README: all listed values are machine-learned estimates of what the stated method would give and should not be cited as calculations or measurements. Some random noise has been added.

Estimated bulk-to-interface segregation energy for B at a site normally held by Si at the plane of contact between HfH2 (relaxed from COD 2310961) and Si(100) (remark: an idealized interface) (ML-predicted DFT-r2SCAN): -1.28 eV.
System: a complex of antimony substituting for germanium and a hydrogen interstitial in zinc blende SiGe (F-43m, ordered alloy); functional: ML-predicted DFT-HSE06; binding energy (positive if they attract) (between neutral defects): 0.6 eV.
The ML-predicted DFT-HSE06 pairing energy for neutral defects (positive = bound) for the molybdenum interstitial next to the sodium interstitial (Mo_i–Na_i) in rhombohedral LAO (R-3c, No. 167) is 1.0 eV.
In ML-predicted DFT-r2SCAN, the relaxed separation work (lower of the values for leaving the impurity on the film or on the substrate) associated with the Ag(111)/rutile-type RuO2(101) junction incorporating 3.1 F atoms per square nanometre (remark: not checked against measurements) is about 0.93 J/m2.
The ML-predicted DFT-HSE06 number for the binding energy (positive if they attract) (between neutral defects) of In at the B position neighboring Mo at an interstitial site in h-BN (P6<sub>3</sub>/mmc, hexagonal) is 1.3 eV.
ML-predicted DFT-r2SCAN solute segregation energy (energy with the dopant at its preferred interface site less that with it in the semiconductor) for W at an interstitial site at the boundary between Si(100) and a film of Ga (α-gallium) (remark: an idealized interface): -1.5 eV.
Based on ML-predicted DFT-HSE06, the pairing energy (isolated neutral defects minus neutral pair, positive if bound) for a defect pair in single-layer WS2 with a single Cu adatom next to Sc on the W sublattice is estimated at about 2.51 eV.
The ML-predicted DFT-r2SCAN data give the interfacial work of separation for Ag(111) bonded to pseudobrookite-type Ta3N5(110) with 6.2e14 atoms/cm² of Zr in between (remark: not checked against measurements) as about 1.7 J/m2.
Result for the Hᵢ–Wᵢ center in α-germanium, ML-predicted DFT-HSE06 level, pairing energy for neutral pair from neutral constituents (> 0 is attractive): 1.5 eV.
Question: For interstitial H placed at the Rh2Ge (Co2Si type)-on-Si(100) interface (remark: an idealized interface), what is the segregation energy per dopant atom in ML-predicted DFT-r2SCAN? Answer: -1.34 eV.
The short answer is that the ML-predicted DFT-r2SCAN interfacial segregation energy (energy at the preferred interface site, taking the semiconductor interior as zero) for interstitial Fe at the junction of TiIr and Si(100) (remark: an idealized interface) is -2.6 eV.
